We used a machine-learned model to estimate what the named method would give for every value below; these are not calculations or measurements. Some random noise has been added.

Checked the ML-estimated r2SCAN segregation energy (final minus initial energy as the dopant leaves the semiconductor interior for the best interface site) for Ga at a site normally held by Si at the SiGe(001) face beneath a layer of ScGe (remark: an idealized interface) and got -1.28 eV.
Checked the ML-estimated r2SCAN bulk-to-interface transfer energy (dopant energy at the best interface site minus that in the semiconductor) for an extra Hf atom between lattice sites where ScSn2 meets Si(110) (remark: an idealized interface) and got about -2.1 eV.
The ML-estimated r2SCAN number for the dopant segregation energy of the La/Si(110) heterointerface hosting an interstitial Zn atom (remark: an idealized interface) is -2.08 eV.
For a single Pt interstitial at the interface of Ge(111) with an overlayer of ZrGe2 (remark: an idealized interface), the segregation energy (best interface site versus semiconductor bulk, negative values favour pile-up) at the ML-estimated r2SCAN level of theory is -2.6 eV.
For the Co/Si(001) heterointerface hosting one Sb atom in place of a host Si atom (remark: an idealized interface), we find the ML-estimated r2SCAN segregation energy (final minus initial energy as the dopant leaves the semiconductor interior for the best interface site) to be -0.9 eV.
At the ML-estimated r2SCAN level, the interfacial segregation energy for an extra vanadium atom between lattice sites where PtSi meets Ge(111) (remark: an idealized interface) is -1.9 eV.
We report the ML-estimated r2SCAN segregation energy (energy change on moving the dopant from inside the semiconductor to its most stable interface site) for an extra Co atom between lattice sites at the plane of contact between YSi and SiGe(001) (remark: an idealized interface) as -2.1 eV.
Method: ML-estimated r2SCAN; property: best-site segregation energy; structure: a single N atom replacing Si at the plane of contact between Gd5Si3 and Si(111) (remark: an idealized interface); value: about -3.46 eV.
For Mg on a host lattice site at an interface site in the amorphous La0.9Ga0.1O1.5/SiGe(001) stack (remark: an idealized interface; a learned potential made the glass), the ML-estimated r2SCAN interface segregation energy is about -0.5 eV.
